Surrogate-model predictions

ML-estimated r²SCAN+rVV10 predicts that In (110) deposited on Ti$_3$Se$_4$ (10-10) has a work of separation of 1.14 J/m². ML-estimated r²SCAN+rVV10 gives ScSi (010) deposited on Ag (110) a work of separation of 2.31 J/m². ML-estimated r²SCAN+rVV10 predicts that LuPd (100) deposited on TbN (100) (remark: this method failed a lab check: work of separation) has a work of separation of 2.68 J/m². ML-estimated r²SCAN+rVV10 gives Fm-3m Ac(111) on Pm-3m SmRh(110) a work of separation of 2.2 J/m². ML-estimated r²SCAN+rVV10 gives Pm-3n Nb3Ge(111) on Pm-3m HoTl(100) a work of separation of 3.26 J/m². ML-estimated r²SCAN+rVV10 predicts that YPt$_3$ (110) deposited on LiTl (100) has a work of separation of 3.03 J/m². ML-estimated r²SCAN+rVV10 predicts that Sc$_5$Ge$_3$ (0001) deposited on La$_2$O$_2$Se (0001) (remark: this method failed a lab check: work of separation) has a work of separation of 1.47 J/m². ML-estimated r²SCAN+rVV10 predicts that Cd(0001) on Mo2C(111) (ζ-Fe2N structure) (remark: this method has passed no lab check, and failed one on pairs that react) has a work of separation of 2.21 J/m². ML-estimated r²SCAN+rVV10 predicts that SrSn$_2$As$_2$ (0001) deposited on SrO (100) (remark: this method failed a lab check: work of separation) has a work of separation of 0.41 J/m². ML-estimated r²SCAN+rVV10 predicts that RuO$_2$ (100) deposited on SnTe (100) (remark: this method failed a lab check: work of separation) has a work of separation of 1.16 J/m². ML-estimated r²SCAN+rVV10 predicts that Ni$_5$Ge$_3$ (110) deposited on TiH$_2$ (101) has a work of separation of 2.43 J/m². ML-estimated r²SCAN+rVV10 gives Pd$_3$Sn (100) deposited on LaPd$_3$ (110) a work of separation of 3.14 J/m². ML-estimated r²SCAN+rVV10 gives P-3m1 PtSe2(0001) on P-3m1 CaO2H2(0001) (remark: this method failed a lab check: work of separation) a work of separation of 0.33 J/m². ML-estimated r²SCAN+rVV10 gives Cmcm ZrSi(001) on Pm-3m RuAl(110) a work of separation of 3.75 J/m². ML-estimated r²SCAN+rVV10 gives HoTl (110) deposited on cubic C (110) (remark: this method failed a lab check: work of separation) a work of separation of 3.27 J/m². ML-estimated r²SCAN+rVV10 predicts that P6/mmm LaCu2(10-11) on Pnma LaScO3(001) (remark: this method failed a lab check: work of separation) has a work of separation of 1.41 J/m². ML-estimated r²SCAN+rVV10 gives Ce (001)/KBr (001) (rock salt type) (remark: this method failed a lab check: a work of adhesion's change between two substrates) a work of separation of 0.36 J/m². ML-estimated r²SCAN+rVV10 predicts that CoSi$_2$ (110) deposited on TiAl$_3$ (112) has a work of separation of 3.29 J/m². ML-estimated r²SCAN+rVV10 predicts that P-6m2 WC(10-10) on P63/mmc ZrNi3(10-10) has a work of separation of 4.95 J/m². ML-estimated r²SCAN+rVV10 gives Ba$_5$Sb$_4$ (100) deposited on YNiBi (100) a work of separation of 1.42 J/m². ML-estimated r²SCAN+rVV10 gives P-62m Pd2Si(0001) on Fm-3m NiSi2(111) a work of separation of 2.99 J/m². ML-estimated r²SCAN+rVV10 gives I41md NbAs(103) on C2/m In2Ge2O7(110) (remark: this method failed a lab check: work of separation) a work of separation of 1.24 J/m². ML-estimated r²SCAN+rVV10 predicts that InP (110) deposited on XeF$_4$ (10-2) has a work of separation of 2.12 J/m². ML-estimated r²SCAN+rVV10 predicts that Fm-3m Co2MnSi(110) on P63/mmc NiSb(0001) has a work of separation of 3.36 J/m².